## Ca8VCr4Ni3O28 (P-1), (2-13) surface
ML-r2SCAN+U+rVV10 results
IP: 6.53 eV

## SrCl2 (Fm-3m), (111) surface
ML-DFT (r2SCAN) results
IP: 7.64 eV

## RbN$_{3}$ (rubidium azide) (I4/mcm), (112)-oriented surface
ML-DFT (r2SCAN) results
IP: 4.85 eV

## LiSiSbS (100) surface (Pmn2$_{1}$)
ML-DFT (r2SCAN) results
IP: 4.80 eV

## InZn$_{2}$AsO$_{6}$ (100) surface (C2/c)
ML-r2SCAN+rVV10 results
IP: 6.71 eV

## B$_{2}$O$_{3}$ (boron trioxide) (P2$_{1}$/m), (101)-oriented surface
ML-DFT (r2SCAN) results
IP: 8.44 eV

## MnPbTe$_{4}$O$_{10}$ (110) surface (P4$_{2}$/nbc)
ML-r2SCAN+U results
IP: 5.28 eV

## LaSb$_{3}$Te$_{6}$ (30$\bar{1}$) surface (P2$_{1}$/m)
ML-DFT (r2SCAN) results
IP: 4.95 eV